Estimates, from a fitted model

For each compound: ML-estimated average atomic volume [Å³]; ML-estimated bulk modulus B [gigapascals]; ML-estimated heat conductivity [W/(cm K)]; ML-estimated indentation hardness [GPa]
Hg<sub>3</sub>K<sub>2</sub>Se<sub>8</sub>Si<sub>2</sub> | 28.2, 22, 0.0044, 1.29
Ca<sub>2</sub>Cu<sub>2</sub>SeBr<sub>2</sub>O<sub>6</sub> | 16.58, 50, 0.016, 2.70
Na<sub>6</sub>TlNbAs<sub>4</sub> | 25.3, 28, 0.011, 2.20
YbGa5Pd | 17.98, 90, 0.31, 3.88
Na<sub>3</sub>Cr<sub>3</sub>P<sub>2</sub> | 18.15, 45, 0.039, 2.99
Ba<sub>2</sub>O<sub>6</sub>P<sub>5</sub> | 18.34, 37, 0.029, 5.1
Na<sub>3</sub>Li<sub>27</sub>SiO<sub>17</sub> | 9.07, 72, 0.038, 3.98
K<sub>8</sub>H<sub>15</sub>O<sub>5</sub> | 14.90, 15, 0.020, 1.24
Hf<sub>14</sub>I<sub>3</sub>S<sub>4</sub> | 21.5, 100, 0.072, 4.97
Mn5Bi3 | 21.7, 42, 0.020, 1.30
Cs<sub>3</sub>PbBr<sub>5</sub> | 42.4, 10, 0.0031, 0.353
ZnSiAsSb | 24.1, 67, 0.068, 6.6
Li<sub>2</sub>ZnPb | 17.45, 39, 0.33, 1.17
CeAl<sub>5</sub>Co | 17.77, 100, 0.17, 6.1
Ba<sub>6</sub>Lu<sub>2</sub>Ti<sub>4</sub>Mn<sub>3</sub>O<sub>23</sub> | 12.96, 130, 0.015, 8.2
CaIr<sub>0.4</sub>Rh<sub>0.6</sub>O<sub>3</sub> | 11.28, 170, 0.031, 10.5